Estimates, from a fitted model

# ML-estimated refractive index n; ML-estimated ε_∞
Cd(NH3)2Br2 is 1.74 3.0
MgH<sub>4</sub>O<sub>2</sub>F<sub>2</sub> is 1.41 2.0
BrF<sub>2</sub>Tl is 1.85 3.5
TiPb<sub>2</sub>O<sub>5</sub> is 2.48 5.7
Mg<sub>3</sub>Fe<sub>5</sub>Ag<sub>6</sub>F<sub>27</sub> is 1.58 2.5
Cs<sub>9</sub>K<sub>3</sub>Tb<sub>2</sub>Mo<sub>6</sub>O<sub>27</sub> is 1.74 3.0
Cs2Ca2BeMo2F16 is 1.44 2.0
K<sub>7</sub>LuSn<sub>6</sub>W<sub>2</sub>O<sub>17</sub> is 2.05 3.9
BaHO2 is 1.72 3.1
TiMn<sub>2</sub>ZnWO<sub>8</sub> is 2.25 4.8
Eu0.86Cd0.14F2 is 1.56 2.4
Na<sub>2</sub>Zn<sub>2</sub>S<sub>3</sub>O<sub>12</sub> is 1.60 2.6
Ca3Bi0.6Pb0.4N is 3.37 11
Ag<sub>2</sub>Zn<sub>2</sub>S<sub>3</sub>O<sub>12</sub> is 1.69 2.9
TaMnH<sub>4</sub>F<sub>3</sub> is 1.72 3.1
HfHg3S2I6 is 2.56 5.8